Formula & Symmetry & Case & Functional & Remark & ε(0/-) − Ev [eV] \\
\hline
MgInAsS & I4/mcm & Ge_As & ML-HSE06 & further charges may be stable & 0.50 \\
ScInSe3 & Cmc2_1 & Se_In & ML-r2SCAN+rVV10 with HSE06 band edges & further charges may be stable & 0.80 \\
monoclinic TeO$_{2}$ (tellurium(IV) oxide) & C2/c, No. 15 & substitutional gold on the tellurium site & ML-HSE06 & further charges may be stable & 0.96 \\
MnTiSe3 & I212121 & interstitial H & ML-r2SCAN+rVV10 with HSE06 band edges & further charges may be stable & 0.78 \\
Ba2Y(CO3)2F3 & Pbcn & Zr_Y & ML-HSE06 & further charges may be stable & 6.35 \\
Li2Cr2O7·2H2O & C2/c & Li_H & ML-HSE06 & further charges may be stable & 3.32 \\
BaBiSbO6 & P-31c & N on O's site & ML-HSE06 & further charges may be stable & 2.42 \\
Li3AlF6 & Pna21 & O on F's site & ML-HSE06 & further charges may be stable & 4.43 \\
BaMoO4 & I41/a & F on O's site & ML-r2SCAN with HSE06 band edges & further charges may be stable & 5.25 \\
Lu2In6As2Se6S3 & Pm & V_In & ML-r2SCAN with HSE06 band edges & further charges may be stable & 0.56 \\
ordered Mg0.25Zn0.25Cd0.5Se0.875S0.125 & I-4 & Li_Mg & ML-r2SCAN+rVV10 with HSE06 band edges & further charges may be stable & 0.34 \\
CaZnO2 & Pna21 & Li on Ca's site & ML-r2SCAN with HSE06 band edges & further charges may be stable & 1.07 \\